BaCdB2Pb3Se10 (P42/mmc) by ML-r²SCANh (remark: without LO-TO splitting) → top zone-centre optical mode 698 cm^-1
Au(100)–ZrS3 monolayer interface by ML-r²SCAN+rVV10 → unrelaxed work of adhesion 0.6 J/m2
InSbSe3S (P1) by ML-r²SCAN+rVV10 → G 12 GPa
amorphous Al54La23Si23 oxide by ML-r²SCAN (remark: a learned potential made the glass) → estimated E_g (with band tails) 4.3 eV
C18H24MgN2O10 (P-1) by ML-r²SCAN+rVV10 → m_h 11 m0
CdGa4N2H4Cl2 in bilayer form by ML-r²SCAN+rVV10 (remark: this method failed a lab check) → work of adhesion (W_ad) 0.30 J/m2
intermetallic Sr2CaZn (P4mm) by ML-r²SCAN → estimated bandgap 0.0 eV
C4H3CoI2Rh2 (P212121) by ML-HSE06 → estimated bandgap 1.7 eV
MgTiSn(PO4)3 (R3c) by ML-r²SCAN → bulk modulus B 132 GPa
Cs3TeF8 (I-42m) by ML-r²SCAN → m_h 15 m0
Ca3V2O8(100) covered by hexagonal CdS(10-10), fit 2 by ML-r²SCAN+rVV10 with HSE06 band edges → valence band offset (film relative to the substrate) 1.8 eV
LiNdSe2 (lithium neodymium selenide) (R-3m), selenium vacancy (V(Se)), in the growth that favours it most by ML-r²SCAN+rVV10 with HSE06 band edges (remark: further charges may be stable) → defect formation enthalpy with the Fermi energy at midgap 0.1 eV
intermetallic CrCo6Sn5Rh9 (I-4m2) by ML-r²SCAN → G 76 GPa
Sr4Y6NiO14 (strontium yttrium nickel oxide) (Ia-3), migration of the oxygen vacancy, ion charge: -2, path: the easiest by ML-r²SCAN on a learned potential's paths → diffusion energy barrier 1.0 eV
CaAg2MgF6 (P21/c) by ML-r²SCAN (remark: without LO-TO splitting) → top zone-centre optical mode 488 cm^-1
MoO3(100) covered by YVO4(110) by ML-r²SCAN+rVV10 with HSE06 band edges → valence band offset (film relative to the substrate) 1.2 eV
Sr4Am2Mg2Al2Pt2O17 (P21/c) by ML-PBEsol → estimated bandgap 0.0 eV
film of ScGa2 on GaN(0001) by ML-r²SCAN → interfacial energy per unit area (γ_int) 0.5 J/m2
La2Ti12Ni3Sn8O50 (I41/a) by ML-r²SCAN → average linear thermal expansivity at T = 300 K 6 10⁻⁶/K
LuPt on amorphous HfO2 by ML-r²SCAN (remark: a learned potential made the glass) → unrelaxed W_sep 3.0 J/m2
SrScF5 (strontium scandium fluoride) (Immm), native fluorine interstitial (F(i)) by ML-r²SCAN with HSE06 band edges (remark: further charges may be stable) → (+/0) CTL above the VBM 0.8 eV
La4Si2PO8Cl (P21/m), at 300 K by ML-r²SCAN → monoisotopic lattice thermal conductivity 1.6 W/(m·K)
Zn4BeS5 (zinc beryllium sulfide) (I-4), sulfur-on-zinc antisite defect (S(Zn)) by ML-HSE06 (remark: further charges may be stable) → (+/0) CTL above the VBM 0.8 eV
film of Hf2Ni on AlN(0001) by ML-r²SCAN with HSE06 band edges (remark: this method failed a lab check) → electron Schottky barrier 2.8 eV